Approximate values from a learned model for possibly hypothetical materials (not simulated directly).

With ML-DFT (r2SCAN), we obtain for Fr2ZnSn in Cmcm (temperature: 300) a κL (avg., isotopically pure, 300 K, r2SCAN-BTE) of 0.5 W/(m K). Calculations on SiSn6Ge2S12 in P21/m, no. 11 (300 K) with ML-r²SCAN+rVV10 yield an isotopically pure lattice thermal conductivity of 0.7 W/(m K). With ML-r²SCAN+rVV10, we obtain for BaYSnP3 in C2/c, no. 15 (temperature: 300) a κL (avg., isotopically pure, 300 K, r2SCAN-BTE) of 2.5 W/(m K). With ML-DFT (r2SCAN), we obtain for Ba3Sr9Y8P16 in I-42m, no. 121 a κL (avg., isotopically pure, 300 K, r2SCAN-BTE) of 1.6 W/(m K). Calculations on Ca2In2SeS4 in P-3m1, no. 164 with ML-r²SCAN+rVV10 yield a κL (avg., isotopically pure, 300 K, r2SCAN-BTE) of 7 W/(m K). With ML-r²SCAN+rVV10, we obtain for Li2Zn5As4 in Cmcm a κL (avg., isotopically pure, 300 K, r2SCAN-BTE) of 1.6 W/(m K). Calculations on DySnSbO6 in P-1 (at 300 K) with ML-DFT (r2SCAN) yield an isotopically pure lattice thermal conductivity of 9 W/(m K). Calculations on LaPrIn6Ga12N4O24 in P3m1 (temperature: 300) with ML-DFT (r2SCAN) yield a κL (avg., isotopically pure, 300 K, r2SCAN-BTE) of 9 W/(m K). With ML-DFT (r2SCAN), we obtain for Sb2O5 in Pmmn, no. 59 (temperature: 300) a κL (avg., isotopically pure, 300 K, r2SCAN-BTE) of 15 W/(m K). Calculations on CaNiOS in P4/nmm, no. 129 (300 K) with ML-DFT (r2SCAN) yield an isotopically pure lattice thermal conductivity of 6 W/(m K). Calculations on Al2SiO5 in Imm2 (at 300 K) with ML-DFT (r2SCAN) yield an isotopically pure lattice thermal conductivity of 35 W/(m K). With ML-r²SCAN+rVV10, we obtain for BeAlIn3Sb4Se in R3m, no. 160 (300 K) an isotopically pure lattice thermal conductivity of 8 W/(m K). Calculations on CaBi2Se4 in Pm, no. 6 (temperature: 300) with ML-DFT (r2SCAN) yield a κL (avg., isotopically pure, 300 K, r2SCAN-BTE) of 1.3 W/(m K). With ML-DFT (r2SCAN), we obtain for CaPt(MoO3)2 in R-3, no. 148 (300 K) an isotopically pure lattice thermal conductivity of 10 W/(m K). Calculations on Li2InBS4 in I-4, no. 82 with ML-DFT (r2SCAN) yield a κL (avg., isotopically pure, 300 K, r2SCAN-BTE) of 8 W/(m K). With ML-r²SCAN+rVV10, we obtain for ordered Mg0.8Cd0.2S in I-4, no. 82 (temperature: 300) a κL (avg., isotopically pure, 300 K, r2SCAN-BTE) of 10 W/(m K).